# A fitted model's guesses for possibly hypothetical materials (not simulated directly)

hexagonal LiO(10-10)/cubic BaZrO3(100) heterointerface / ML-r2SCAN+rVV10 with HSE06 band edges / VBM of LiO relative to BaZrO3 0.15 eV
trigonal BaMg2P2(0001)/tetragonal Ba2ZnN2(101) heterointerface / ML-r2SCAN+rVV10 with HSE06 band edges / VBM of BaMg2P2 relative to Ba2ZnN2 0.40 eV
orthorhombic Sc2S3(001)/orthorhombic MgGeN2(010) heterointerface / ML-r2SCAN+rVV10 with HSE06 band edges / VBM of Sc2S3 relative to MgGeN2 0.68 eV
orthorhombic KCuO2(010)/monoclinic Te2O5(001) heterointerface, fit 3 / ML-r2SCAN+rVV10 with HSE06 band edges / VBM of KCuO2 relative to Te2O5 1.92 eV